Neural-network predictions (not calculations).

With ML-r2SCAN+rVV10, we obtain for Sb3As4P3S9 [C2/m] (temperature: 300) a Tr(κ_L)/3 of the isotopically pure material at room temperature (BTE, r2SCAN functional) of 1.0 W/(m·K).
Calculations on zinc-blende scandium phosphide (at a temperature of 300 K) with ML-r²SCAN yield an isotopically pure lattice thermal conductivity of 25 W/(m·K).